KBP (Immm, orthorhombic) was studied in ML-HSE06, where its predicted E_gap equals 1.1 eV.
Rb4La3NpS8 (R-3m, rhombohedral) was studied in ML-HSE06, where its predicted E_gap equals 2.0 eV.
caesium hexatantalate (Cs8Ta6O19) (I4/m, tetragonal) was studied in ML-HSE06, where its predicted E_gap equals 5.3 eV.
Within ML-HSE06, CuPdSe (Pnma) is found to have a predicted E_gap of 0.0 eV.
Within ML-HSE06, disodium metasilicate (Na2SiO3) (Pnma, orthorhombic) is found to have a predicted E_gap of 5.7 eV.
Within ML-HSE06, Y6Si2GeMo3O24 (I-4, tetragonal) is found to have a predicted E_gap of 4.3 eV.
Within ML-DD-RSH-CAM with spin-orbit coupling, BeSnN2 (Cm, monoclinic) is found to have a predicted E_gap of 2.7 eV.
Within ML-HSE06, Ni3TaSb3O (Pnma, orthorhombic) is found to have a predicted E_gap of 0.0 eV.
Within ML-HSE06, Ca3Cr2Si4O14 (C2/c, monoclinic) is found to have a predicted E_gap of 4.7 eV.
Rb4Bi2S5 (Cm) was studied in ML-HSE06, where its predicted E_gap equals 2.7 eV.
TlAsSe2O8 (R-3) was studied in ML-HSE06, where its predicted E_gap equals 4.3 eV.
YRhAsN (P4/nmm, tetragonal) was studied in ML-HSE06, where its predicted E_gap equals 0.0 eV.
distrontium zinc disilicate (Sr2ZnSi2O7) (P-42_1m, tetragonal) was studied in ML-DD-r²SCANH with spin-orbit coupling, where its predicted E_gap equals 7.9 eV.
Within ML-HSE06, K2CoH2F8 (P2_1/c, monoclinic) is found to have a predicted E_gap of 3.3 eV.
Within ML-HSE06, FrLaMnSe3 (Cmcm, orthorhombic) is found to have a predicted E_gap of 3.0 eV.
Within ML-HSE06, Sr6As3O (Cmc2_1, orthorhombic) is found to have a predicted E_gap of 0.0 eV.